ML-r2SCAN gives amorphous Ta45Si41Mg14 oxynitride with 10% N (remark: a learned potential made the glass) a formation energy per atom of -2.7 eV atom⁻¹. ML-r2SCAN predicts that amorphous Si74S26 oxide (remark: a learned potential made the glass) has a formation energy per atom of -2.7 eV atom⁻¹. ML-r2SCAN predicts that a-Si–Ti–Al–O (29 at.% Si, 2.7 at.% Ti, 2 at.% Al and 66.3 at.% O) (remark: a learned potential made the glass) has a formation energy per atom of -2.9 eV atom⁻¹. ML-r2SCAN predicts that a-Si–Al–Y–O–N (19.8 at.% Si, 19.4 at.% Al, 1.2 at.% Y, 38.2 at.% O and 21.5 at.% N) (remark: a learned potential made the glass) has a formation energy per atom of -2.3 eV atom⁻¹. ML-r2SCAN predicts that amorphous S85Sc15 oxide (remark: a learned potential made the glass) has a formation energy per atom of -2.3 eV atom⁻¹. ML-r²SCAN+D3 gives a-GeTeSe (atomic ratio Ge:Te:Se = 12:59:29) (remark: a learned potential made the glass) a formation energy per atom of 0.0 eV atom⁻¹. ML-r²SCAN+D3 gives a-GeSbSe (atomic ratio Ge:Sb:Se = 31:9:60) (remark: a learned potential made the glass) a formation energy per atom of -0.2 eV atom⁻¹. ML-r2SCAN gives a-Si–Sc–Ti–O–N (22.3 at.% Si, 12.9 at.% Sc, 3.9 at.% Ti, 39.6 at.% O and 21.3 at.% N) (remark: a learned potential made the glass) a formation energy per atom of -2.5 eV atom⁻¹. ML-r²SCAN+D3 gives a-SbTeSe (atomic ratio Sb:Te:Se = 31:43:26) (remark: a learned potential made the glass) a formation energy per atom of -0.1 eV atom⁻¹. ML-r2SCAN predicts that amorphous Si71Al29 oxynitride with 39% N (remark: a learned potential made the glass) has a formation energy per atom of -2.2 eV atom⁻¹. ML-r2SCAN gives amorphous As72Sr28 oxynitride with 20% N (remark: a learned potential made the glass) a formation energy per atom of -1.9 eV atom⁻¹. ML-r²SCAN+D3 predicts that a-GaSbSeS (atomic ratio Ga:Sb:Se:S = 11:19:15:55) (remark: a learned potential made the glass) has a formation energy per atom of -0.2 eV atom⁻¹. ML-r²SCAN+D3 gives a-VGeSiSb (atomic ratio V:Ge:Si:Sb = 10:39:8:43) (remark: a learned potential made the glass) a formation energy per atom of -0.1 eV atom⁻¹. ML-r²SCAN+D3 gives a-SiAsTeSe (atomic ratio Si:As:Te:Se = 14:4:61:21) (remark: a learned potential made the glass) a formation energy per atom of 0.0 eV atom⁻¹. ML-r2SCAN gives amorphous Al64Si19Ti17 oxide (remark: a learned potential made the glass) a formation energy per atom of -3.1 eV atom⁻¹. ML-r2SCAN gives a-Y–Si–Mg–O (17.9 at.% Y, 13.2 at.% Si, 7.8 at.% Mg and 61.1 at.% O) (remark: a learned potential made the glass) a formation energy per atom of -3.4 eV atom⁻¹.